Machine-learning estimates, not calculations

a marcasite-type CuSe2(101)/tetragonal PaAs2(001) stack was studied in ML-r²SCAN+rVV10, where its work of separation per unit area equals 1.1 J m-2. Within ML-r²SCAN+rVV10, P63/mmc Zr(10-10) on P4/mmm Ca3BN3(110) (remark: this method failed a lab check: work of separation) is found to have a work of separation per unit area of 2.1 J m-2.